Machine-learning estimates, not calculations

## m-HfO2, Zr on Hf's site next to interstitial Na
surrogate HSE06 results
remark: shallow levels aren't counted
transition level for 0/-1 relative to the VBM: 5.45 eV

## HfZrO4 (Pc), Mg on the Zr sublattice adjacent to the K-on-Zr substitution, an ordered alloy
ML-predicted HSE06 results
remark: shallow levels aren't counted
ε(-1/-2) above the valence band maximum: 1.54 eV